tetragonal zinc(II) sulfate (ZnSO$_4$) (I-4) by ML-r²SCAN+rVV10 → mean electron mass 0.6 electron masses